These calculated values have been blurred a little, so none is exact.

The short answer is that the approximate DFT-r2SCAN segregation energy from bulk Si for B in place of Ge or Si at the interface of Ge on Si(111) (1.95×10¹⁴ per cm²) is -0.53 eV.
The value we adopt for the approximate DFT-r2SCAN migration energy along [0 0 1] of Ta migration by the interstitial mechanism in HfSiO4 (I41/amd, zircon-type, charge +2, unpaired electrons: 1) is 0.2 eV.
The approximate DFT-HSE06 pairing energy (Fermi level at the host's own trapped hole's level, > 0 is attractive) for a H interstitial defect next to a N atom occupying an O lattice site in hexagonal La2O3 (P-3m1) (remark: the host may rearrange around N_O–H_i(+6); N_O–H_i(+6) may not be converged; the host may rearrange around N_O(+7); N_O(+7) may not be converged) is -1.22 eV.
For reference, the approximate r²SCAN with HSE06 band edges barrier height ΦBn for the TaV2/GaP(001) metal-semiconductor junction (remark: this method failed its lab check) is 1.24 eV.
Estimated band offset CBM(WTeSe) − CBM(HfS2) for WTeSe/HfS2 bilayer (approximate r²SCAN+rVV10 with HSE06 band edges): 0.6 eV.
Method: approximate DFT-HSE06; property: (1-/4-) thermodynamic transition level below the conduction band edge; structure: a missing O atom next to a Si atom occupying an Al lattice site in theta-Al2O3 (remark: Si_Al–v_O(-4) can rearrange into a lower defect; some electrons of Si_Al–v_O(-4) may be the host's own; Si_Al–v_O(-4) may not be converged); value: about 0.2 eV.
We report the approximate r²SCAN with HSE06 band edges barrier height ΦBn for the NbCr2/6H-SiC(0001) metal-semiconductor junction (remark: this method failed its lab check) as about 0.99 eV.
For Na interstitial migration in ZnTe (F-43m, zinc-blende, singly positive), the approximate DFT-HSE06 barrier to long-range migration in three dimensions is about 1.0 eV.
The approximate DFT-HSE06 number for the acceptor ionization energy (0/1-) of Cu on Zn's site in wurtzite ZnO (P63mc) (remark: at or just beyond a band edge in HSE06) is 3.11 eV.
Density functional theory with approximate PBE0 puts the (2+/1+) thermodynamic transition level above the valence band edge for a Si atom occupying a Hf lattice site next to a C atom occupying an O lattice site in HfZrO4 (Pc, an ordered alloy) at about 3.34 eV.
Note that the approximate DFT-HSE06 band offset CBM(GaAs) − CBM(Ge) for the interface of GaAs on Ge(110) is about 0.0 eV.
For Zr on La's site next to interstitial O in hexagonal La2O3 (P-3m1), approximate DFT-r2SCAN gives the metastable (1-/2-) thermodynamic transition level above the valence band edge as about 4.41 eV.
The short answer is that the approximate r²SCAN+rVV10 with HSE06 band edges band offset CBM(La2Zr2O7) − CBM(CrSi2) for pyrochlore La2Zr2O7(110)/hexagonal CrSi2(10-10) is about 0.57 eV.
Checked the approximate DFT-HSE06 segregation energy from bulk Si for the Ge/Si(110) heterostructure with an interfacial Ge or Si atom replaced by N (1.59×10¹⁴ per cm²) (remark: another sort of site lies lower) and got about -0.19 eV.
The band offset CBM(PdS) − CBM(SiC) obtained with approximate r²SCAN+rVV10 with HSE06 band edges for P42/m PdS(001) on F-43m SiC(110) is about -0.88 eV.
Approximate DFT-r2SCAN diffusion activation energy Q for Ge migration by the vacancy mechanism in Ir (Fm-3m, fcc, on Ir's site, paired with a vacancy of Ir): 3.47 eV.
For MoS2/PbI2 bilayer, the approximate r²SCAN+rVV10 with HSE06 band edges band offset CBM(MoS2) − CBM(PbI2) is 0.02 eV.
Estimated barrier to migration along the (0 0 1) plane for v_Zn-mediated Ti_Zn diffusion in ZnO (P6_3mc, wurtzite, net charge 0) (approximate DFT-HSE06): 2.07 eV.
